## PdMoO4 in Pc
ML-r2SCAN+U results
width of the magnon spectrum: 39 meV